Surrogate-model predictions

At the ML-HSE06 level, a defect pair of arsenic incorporated on the carbon sublattice and a silicon-site vacancy (As(C)–V(Si)) in 4H-SiC in P6_3mc, no. 186 shows a complex binding energy (positive means attraction) for As(C)^+1 + V(Si)^0 ⇌ (As(C)-V(Si))^+1 of 2.16 eV.